At the ML-r2SCAN with HSE06 band edges level, a Li antisite on the In site in LiZn$_{3}$Cd$_{3}$InTe$_{2}$S$_{6}$ (P1) (growth conditions giving the lowest defect formation energy) (remark: further charges may be stable) shows a formation energy with Fermi level at valence band top (charge 0) of 1.83 eV.

According to ML-r2SCAN+rVV10 shifted to the HSE06 gap, BaSrSnBi$_{2}$ (Cc) has an onset of direct absorption at 1 per μm of 0.58 eV.

According to ML-r2SCAN meta-GGA, YMg$_{2}$Ni$_{9}$ (P6$_{3}$/mmc) has a plasmonic quality −ε1/ε2 at 633 nm of 0.43.

At the ML-HSE06 hybrid DFT level, the (0 0 1) surface plane of Sb$_{2}$TeS$_{2}$ (C2/m) (from the bulk band edges) shows an electron affinity of 3.99 eV.